Compound, Symmetry, System, Functional, Result
Na2Si2O5, "P21, No. 4", at T = 300 K, ML-DFT-r2SCAN, κ_lat without phonon-isotope scattering 3.1 W m⁻¹ K⁻¹
Na2BiIO6, "P21/c, No. 14", temperature: 300, ML-DFT-r2SCAN, "κ_L (avg., isotopically pure, 300 K, r2SCAN-BTE) 1.9 W m⁻¹ K⁻¹"
CaO2, "Pa-3, No. 205", -, ML-DFT-r2SCAN, "κ_L (avg., isotopically pure, 300 K, r2SCAN-BTE) 11 W m⁻¹ K⁻¹"
B2SeS2, "I-42d, No. 122", at T = 300 K, ML-r2SCAN+rVV10, κ_lat without phonon-isotope scattering 38 W m⁻¹ K⁻¹
Li2Hf3SeN4, "P-4m2, No. 115", at T = 300 K, ML-DFT-r2SCAN, κ_lat without phonon-isotope scattering 12 W m⁻¹ K⁻¹
Sr3VAsS4O4, "R3, No. 146", -, ML-r2SCAN+rVV10, "κ_L (avg., isotopically pure, 300 K, r2SCAN-BTE) 0.8 W m⁻¹ K⁻¹"
Ba2SrLa4Dy2Zn3Se15, "Cmc21, No. 36", -, ML-DFT-r2SCAN, "κ_L (avg., isotopically pure, 300 K, r2SCAN-BTE) 1.0 W m⁻¹ K⁻¹"
CuGa2Se3I, "P1, No. 1", temperature: 300, ML-DFT-r2SCAN, "κ_L (avg., isotopically pure, 300 K, r2SCAN-BTE) 3 W m⁻¹ K⁻¹"